A fitted model's guesses for known or invented materials (not calculations).

We ran ML-HSE06+SOC on GaSb/In0.375Al0.4375Ga0.1875As0.4375Sb0.5625 on InAs(110) (remark: this method failed a lab check) and found that its electron barrier from the first layer into the second is -0.14 eV.
When the GaSb0.9375As0.0625/In0.1875Al0.8125As0.9375Sb0.0625 heterojunction grown on InP(001) is calculated with ML-HSE06+SOC (remark: this method failed a lab check), the electron barrier from the first layer into the second is -0.07 eV.
We ran ML-HSE06+SOC on In0.1875Al0.8125As/In0.8125Al0.1875As on GaAs(001) (remark: this method failed a lab check) and found that its electron barrier from the first layer into the second is -0.52 eV.
We ran ML-HSE06+SOC on the Cd0.8125Zn0.1875Te/Mg0.6875Zn0.3125Te heterojunction grown on MgSe0.1875Te0.8125(110) (remark: this method failed a lab check) and found that its electron barrier from the first layer into the second is 0.64 eV.
When the Ga0.3125In0.6875As/Ga0.4375Al0.5625As heterojunction grown on AlAs0.625Sb0.375(001) is calculated with ML-HSE06+SOC (remark: this method failed a lab check), the electron barrier from the first layer into the second is 0.87 eV.
When the cadmium telluride/Hg0.3125Zn0.4375Cd0.125Mg0.125Te heterojunction grown on InSb(001) is calculated with ML-HSE06+SOC (remark: this method failed a lab check), the electron barrier from the first layer into the second is -0.17 eV.
When the Ga0.6875Al0.3125Sb/indium phosphide heterojunction grown on InAs(001) is calculated with ML-HSE06+SOC (remark: this method failed a lab check), the electron barrier from the first layer into the second is -0.74 eV.
When the In0.8125Ga0.1875As0.4375P0.5625/Al0.0625Ga0.9375As0.75Sb0.25 heterojunction grown on InP(001) is calculated with ML-HSE06+SOC (remark: this method failed a lab check), the electron barrier from the first layer into the second is 0.18 eV.
When In0.1875Ga0.8125Sb/In0.875Ga0.125P0.4375Sb0.5625 on InP(001) is calculated with ML-HSE06+SOC (remark: this method failed a lab check), the electron barrier from the first layer into the second is -0.36 eV.
When GaAs0.375P0.625/In0.4375Al0.4375Ga0.125P on GaP(001) is calculated with ML-HSE06+SOC (remark: this method failed a lab check), the electron barrier from the first layer into the second is -0.38 eV.
When the Ge0.28125Si0.71875/gallium arsenide heterojunction grown on Al0.3125Ga0.6875As(001) is calculated with ML-HSE06+SOC (remark: this method failed a lab check), the electron barrier from the first layer into the second is 0.43 eV.
We ran ML-HSE06+SOC on the GaSb0.6875P0.3125/Ge0.84375Si0.15625 heterojunction grown on Si0.40625Ge0.59375(001) (remark: this method failed a lab check) and found that its electron barrier from the first layer into the second is -0.06 eV.